Machine-learning estimates, not calculations

Calculations on Ta(110) on top of V₂C(111) (ζ-Fe2N type) with estimated r2SCAN+rVV10 (remark: this method has passed no lab check, and failed one on pairs that react) yield a work of separation of 4.5 J/m².

With estimated r2SCAN+rVV10, we obtain for hcp Os(0001) grown on orthorhombic Fe₃Al₂Si₄(001) a work of separation of 4.37 J/m².

Calculations on hexagonal Nb₃S₄(101̄0) grown on hcp Os(0001) with estimated r2SCAN+rVV10 yield a work of separation of 2.47 J/m².

With estimated r2SCAN+rVV10, we obtain for δ-Ni₂Si(001) grown on hexagonal WC(112̄0) a work of separation of 4.96 J/m².

With estimated r2SCAN+rVV10, we obtain for tetragonal AuI(001) grown on trigonal SrZn₂P₂(0001) a work of separation of 0.28 J/m².

Calculations on D03 Fe₃Al(110) grown on B2 YAg(110) with estimated r2SCAN+rVV10 yield a work of separation of 2.73 J/m².

Calculations on hexagonal LaGa₂(101̄2) grown on cubic BaZrO₃(100) with estimated r2SCAN+rVV10 (remark: this method failed a lab check: work of separation) yield a work of separation of 1.82 J/m².

With estimated r2SCAN+rVV10, we obtain for CsCl-type TbZn(100) grown on tetragonal CuAu(110) a work of separation of 3.14 J/m².